VCr3Rh12 (P4/mmm) was studied in ML-DFT (r2SCAN), where its shear modulus equals 148 GPa.
Within ML-DFT (r2SCAN), CaPbGa4O8 (P21) is found to have a shear modulus of 34.9 GPa.